SrTi3 (Pmmm, no. 47) | ML-r²SCAN | optical absorption per unit volume of a small spherical particle in water between 400 and 700 nm 16.5 μm²/μm³
La8NiCu2 (C2/m, no. 12) | ML-r²SCAN | optical absorption per unit volume of a small spherical particle in water between 400 and 700 nm 17.0 μm²/μm³
TbInSn2Pd8Pt6 (Pm, no. 6) | ML-r²SCAN | optical absorption per unit volume of a small spherical particle in water between 400 and 700 nm 16.6 μm²/μm³
SrCu2GeB (I4mm, no. 107) | ML-r²SCAN | optical absorption per unit volume of a small spherical particle in water between 400 and 700 nm 21.6 μm²/μm³
Co3NiSi4 (R3, no. 146) | ML-r²SCAN | optical absorption per unit volume of a small spherical particle in water between 400 and 700 nm 10.5 μm²/μm³
Ca3Rh7As2 (R-3m, no. 166) | ML-r²SCAN | optical absorption per unit volume of a small spherical particle in water between 400 and 700 nm 20.2 μm²/μm³
Ca3MgZn8 (R3m, no. 160) | ML-r²SCAN | optical absorption per unit volume of a small spherical particle in water between 400 and 700 nm 15.8 μm²/μm³
TmAl9Cr12Ni2Ru2 (I4mm, no. 107) | ML-r²SCAN | optical absorption per unit volume of a small spherical particle in water between 400 and 700 nm 11.2 μm²/μm³